Learned estimates of DFT results for materials that may not exist:

We ran ML-r2SCAN with hybrid band edges on a film of a-La2Zr2O7 on Si3Ge (remark: a learned potential made the glass; this method failed a lab check) and found that its conduction band lineup (La2Zr2O7 measured from Si3Ge) is 1.92 eV. When the (011) surface of SrAu2SnSe4 (C2221) is calculated with ML-r²SCAN, the surface energy σ is 0.24 J/m2. When amorphous Ta0.6Si0.4O2.3 is calculated with ML-r²SCAN (remark: a learned potential made the glass), the formation energy per atom (ΔEf) is -2.92 eV atom⁻¹. We ran ML-r2SCAN+rVV10 with HSE06 band edges on a film of Ta2N(11-2-1) (P-31m) on Bi2O2Te(103) (I4/mmm) (remark: this method failed a lab check) and found that its n-type Schottky barrier is -0.46 eV. We ran ML-r²SCAN on GaFe5Ba3Li (P21/m) and found that its incompressibility is 28.2 GPa. When SrRbBO3 (P63/mmc) (temperature: 300) is calculated with ML-r2SCAN+rVV10, the direction-averaged phonon thermal conductivity of the isotopically pure crystal at room temperature from the Boltzmann transport equation with r2SCAN is 2.47 W m⁻¹ K⁻¹. We ran ML-r²SCAN on Sr/In site exchange in AlIn4Mg2Sr (R-3m) (charge: 0) and found that its formation energy of a close antisite pair is 1.17 eV. We ran ML-r²SCAN on Mo7Fe8Hf8Se (Pm) and found that its estimated band gap is 0.00 eV. When BaAgSb(0001) (P63/mmc) deposited on BaTe3(100) (P-421m) is calculated with ML-r2SCAN+rVV10 (remark: this method failed a lab check), the W_sep is 0.86 J/m2. When NiSb on SiGe(110) is calculated with ML-r2SCAN with HSE06 band edges (remark: this method failed a lab check), the n-type Schottky barrier is 0.73 eV. We ran an ML model of the study of adsorption in HSE06 (starting from r2SCAN+rVV10's structures) on the (11-20) surface plane of Al2ZnMnSb2Te2 (R3m) and found that its E_ads of CO (HSE06) is -0.54 eV. When Nb3Al3C5 (Fdd2) is calculated with ML-r²SCAN, the estimated band gap is 0.00 eV. When the (100) surface plane of BeReWTa (F-43m) is calculated with ML-r²SCAN, the work function Φ is 4.12 eV. When InSc5Hf8C13 (Pm-3m) is calculated with ML-PBEsol+SOC, the electron-phonon resistivity at 300 K is 20.3 μΩ-cm. When Pt(111) on a KCl(110) substrate is calculated with ML-r2SCAN+rVV10 with HSE06 band edges, the n-type Schottky barrier is 3.48 eV. We ran ML-r2SCAN+rVV10 on F-43m InAs(110) on F-43m BeTe(100) (remark: this method failed a lab check) and found that its W_sep is 0.72 J/m2.